# Properties predicted by machine learning

Calculations on arsenic at the sulfur position in Mg4P6N12S (I-43m) with ML-HSE06 (remark: further charges may be stable) yield a (0/-1) CTL above the VBM of 2.36 eV.

With ML-r2SCAN+rVV10 with HSE06 band edges, we obtain for a vacant antimony site in CaSnSb2 (I-42d) (remark: further charges may be stable) a (0/-1) CTL above the VBM of 0.30 eV.

With ML-r2SCAN+rVV10 with HSE06 band edges, we obtain for lithium at the mercury position in ordered Mg0.25Hg0.25Cd0.5Se (I-42m) (remark: further charges may be stable) a (0/-1) CTL above the VBM of 0.13 eV.

With ML-r2SCAN with HSE06 band edges, we obtain for arsenic at the selenium position in BaMn4CdSe6 (R-3m) (remark: further charges may be stable) a (0/-1) CTL above the VBM of 0.27 eV.

Calculations on interstitial H in MnP4 (Cc) with ML-r2SCAN with HSE06 band edges (remark: further charges may be stable) yield a (0/-1) CTL above the VBM of 1.46 eV.

With ML-r2SCAN with HSE06 band edges, we obtain for Li on Sr's site in Sr2CaSO6 (P21/c) (remark: further charges may be stable) a (0/-1) CTL above the VBM of 1.27 eV.

Calculations on lithium at the calcium position in cotunnite-type CaF2 with ML-HSE06 (remark: further charges may be stable) yield a (0/-1) CTL above the VBM of 1.13 eV.

Calculations on gallium at the silicon position in SiC (P63mc) with ML-r2SCAN with HSE06 band edges (remark: further charges may be stable) yield a (0/-1) CTL above the VBM of 0.32 eV.